# ML estimates for known or invented materials (not calculations)

CaAuSb2 in Cmcm | ML-r²SCAN | shear modulus μ 14 GPa
Ac6TeO12 in Pmm2, at 300 K | ML-r²SCAN | lattice thermal conductivity without isotope scattering 3 W/(m K)
orthorhombic Ba2Cu2O5 in No. 33 | ML-GW (G0W0@r2SCAN) | estimated band gap 2.6 eV
cubic HfNiSn in No. 216, point defect Al_Sn, under the most favorable growth conditions for the defect | ML-r2SCAN with HSE06 band edges (remark: further charges may be stable) | defect formation energy E^f for a mid-gap Fermi level 0.5 eV
monoclinic TmMoO4Br in No. 12 | ML-r²SCAN | hole effective mass 1.1 mₑ
S dissolved in Co (hcp) at 850 K | ML-r²SCAN | free energy change per solute atom on segregation from the bulk to grain boundaries -0.9 eV
Hf2TiV2Sn5Pd5 in Pm | ML-r²SCAN | Drude plasma frequency 1.6 eV
NbB(111)–Co(0001) interface | ML-r2SCAN+rVV10 (remark: this method failed a lab check) | ideal work of separation (W_sep) 4.5 J/m2
K6MgO4 in P63mc, at 300 K | ML-r²SCAN | lattice thermal conductivity without isotope scattering 1.8 W/(m K)
Na2AuSb in Cmcm, Ba on Au's site | ML-HSE06 (remark: further charges may be stable) | (+/0) donor level above the valence band 0.7 eV
cubic CoRu2Sn(311) surface in No. 225 | ML-RPBE | E_ads(H) from RPBE -0.5 eV
Ag2CrV2S6 in P-1 | ML-r²SCAN | hole effective mass 2.4 mₑ
NaF(100) with an Ag2BaS2(0001) overlayer | ML-r2SCAN+rVV10 with HSE06 band edges | VBO (Ag2BaS2 relative to NaF) 3.7 eV
monolayer α-In2Se3 (tetrahedral In down) on TiN(110) | ML-r2SCAN+rVV10 with HSE06 band edges (remark: this method failed a lab check) | Schottky barrier to the conduction band 0.3 eV
Na2Zn(NH2)4 in P-1 | ML-HSE06 | high-frequency dielectric constant 2.5
a-Ge-Se-Te-S-Sb (25 at.% Se, 23 at.% Te, 14 at.% S and 11 at.% Sb, balance Ge) | ML-r2SCAN+D3 (remark: a learned potential made the glass) | estimated E_gap (excl. tail states) 1.4 eV
trigonal MoCuBiP3 in No. 156 | ML-HSE06 | estimated band gap 0.0 eV
Ni3B/6H-SiC(000-1) | ML-r2SCAN with HSE06 band edges (remark: this method failed a lab check) | Schottky barrier to the conduction band 1.1 eV
monoclinic Nd4V2ZnSi4S16 in No. 7 | ML-r²SCAN | B0 56 GPa
cubic SrMn7O12, neutral point defect Vac_O, O-rich conditions | ML-r2SCAN+U | formation enthalpy 3.3 eV
AuSn(10-10) on top of SnO2(100), lattice match 3 | ML-r2SCAN+rVV10 (remark: this method failed a lab check) | separation work 0.8 J/m2
amorphous Nb63Te37 oxide | ML-r2SCAN with HSE06's shift (remark: a learned potential made the glass; this method failed a lab check) | estimated Tauc gap energy ET 3.8 eV
tetragonal TiMnIn7Ni2Ge in No. 123, pair of In_Ti and Ti_In antisite defects, charge: 0 | ML-r²SCAN | close anti-site pair energy 1.2 eV
LaBi2O4Br in P4/mmm, (102) surface, from the bulk band edges | ML-r²SCAN | E_vac − E_VBM 5.8 eV
PdTiO4 in I-4m2 | ML-r2SCAN+rVV10 | shear modulus μ 54 GPa
orthorhombic MnNiRhPt(112) surface in No. 47 | ML-r²SCAN | surface formation energy 2.0 J/m2
cubic K2NaMoF6 in No. 225 | ML-r2SCAN+U and HSE06 | high-frequency dielectric constant 2.1
tetragonal Mn2SeF6 in No. 136 | ML-r2SCAN0 | high-frequency dielectric constant 2.6
hexagonal Cs3Mo2Cl9 in No. 194, at a temperature of 300 K | ML-r2SCAN+U+rVV10 | lattice thermal conductivity without isotope scattering 0.6 W/(m K)
a-Se-In-Ga (16 at.% In and 9 at.% Ga, balance Se) | ML-r2SCAN+rVV10 (remark: a learned potential made the glass) | ρ 4.9 g cm⁻³
triclinic Be3Sb2As4 in No. 1 | ML-r2SCAN+rVV10 | enthalpy of formation -0.2 eV/atom
monoclinic Ca3Au7Ga4(001) surface in No. 12 | ML-r²SCAN | workfunction 4.0 eV